The following values are all machine-learning estimates of the named functional's results, rather than calculations or measurements. Some random noise has been added.

The ML-predicted DFT-r2SCAN data give the interfacial segregation energy for substitutional Bi on the Si site at the boundary between Si(111) and a film of Cu (remark: an idealized interface) as about -0.82 eV.
The table lists the ML-predicted DFT-HSE06 binding energy (positive if they attract) (between neutral defects) for interstitial Co next to interstitial Ru in zinc-blende SiGe (F-43m, an ordered alloy) as 1.0 eV.
Density functional theory with ML-predicted DFT-HSE06 puts the pairing energy (isolated defects minus complex) for neutral pair from neutral constituents for Mn on Ge's site next to Ta on Ge's site in diamond-cubic Ge (Fd-3m) at 2.1 eV.
When the N_i defect at the interface of Ge(001) with an overlayer of Eu (remark: an idealized interface) is treated with ML-predicted DFT-r2SCAN, the energy of segregation (dopant at the optimal interface site minus dopant in the semiconductor) is -3.74 eV.
The entry for a single B interstitial added to a cluster of four N substituted next to a vacancy in diamond cubic Si (Fd-3m) records the ML-predicted DFT-HSE06 capture energy (drop in energy on adding one neutral interstitial to the neutral cluster) as 3.5 eV.
For the AgMg(110)/CuAl2-type W2B(101) boundary decorated with 12.3 atoms of B per square nanometre (remark: not checked against measurements), the work of adhesion (energy per area to part the interface into relaxed surfaces, leaving the impurity where the energy is lower) at the ML-predicted DFT-r2SCAN level of theory is 1.8 J/m2.
[ML-predicted DFT-r2SCAN] The relaxed separation work for Ga2O3(11-20) (corundum type) covered first with N at 0.91 monolayer coverage and then with Au(111) (remark: not checked against measurements) is 0.08 J/m2.
For an overlayer of Au(111) on wurtzite-type BeO(11-20) with 2.0e14 atoms/cm² of Cl at the buried interface (remark: this method failed a lab check: a work of adhesion's change between two substrates), the interfacial work of separation at the ML-predicted r²SCAN+rVV10 level of theory is about 0.4 J/m2.
Turning to the Ta2Ni/Si(001) interface with Nb at an interstitial site (remark: an idealized interface), the ML-predicted DFT-r2SCAN interfacial dopant segregation energy amounts to -1.7 eV.
Question: For S on Ge's site next to Y on Ge's site in diamond-cubic Ge (Fd-3m), what is the binding energy (positive if they attract) (between neutral defects) in ML-predicted DFT-HSE06? Answer: about 2.6 eV.
Within the ML-predicted DFT-HSE06 approximation, the sequential binding energy (energy with which the preformed neutral cluster holds one further neutral interstitial) for interstitial Ru attached to a dopant-vacancy complex of composition Te2V in silicon takes the value 2.3 eV.
At the ML-predicted DFT-HSE06 level, the binding energy (positive if they attract) (between neutral defects) for the Ti_Sc–Cl_O complex in C-type Sc₂O₃ is 0.9 eV.
Checked the ML-predicted DFT-r2SCAN interfacial segregation energy for Fe at an interstitial site located at the Si(110)/Nb boundary (remark: an idealized interface) and got -2.8 eV.
